{"formula": "CaGa2TeO6", "sg": "C2/c", "xc": "ML-r2SCAN shifted to the HSE06 gap", "E_onset (direct absorption, α = 1/μm) [eV]": 4.48}
{"formula": "Yb2NCl3", "sg": "P-4m2, #115", "xc": "ML-r2SCAN+rVV10 shifted to the HSE06 gap", "E_onset (direct absorption, α = 1/μm) [eV]": 3.00}
{"formula": "Y2Mg4SnGe2S12", "sg": "P-3m1, #164", "xc": "ML-r2SCAN shifted to the HSE06 gap", "E_onset (direct absorption, α = 1/μm) [eV]": 2.39}
{"formula": "C8H9Br3O2", "sg": "Cmmm, #65", "xc": "ML-r2SCAN+rVV10 shifted to the HSE06 gap", "E_onset (direct absorption, α = 1/μm) [eV]": 4.58}
{"formula": "Ag2CdGeS4", "sg": "I-42m, #121", "xc": "ML-r2SCAN shifted to the HSE06 gap", "E_onset (direct absorption, α = 1/μm) [eV]": 1.71}
{"formula": "RbGe2VF8", "sg": "P-1, #2", "xc": "ML-r2SCAN+U+rVV10 shifted to the HSE06 gap", "E_onset (direct absorption, α = 1/μm) [eV]": 3.74}
{"formula": "Mg8Zr2Te3S9", "sg": "Cc, #9", "xc": "ML-r2SCAN shifted to the HSE06 gap", "E_onset (direct absorption, α = 1/μm) [eV]": 2.23}
{"formula": "YLiO4", "sg": "P21, #4", "xc": "ML-r2SCAN+U shifted to the HSE06 gap", "E_onset (direct absorption, α = 1/μm) [eV]": 5.42}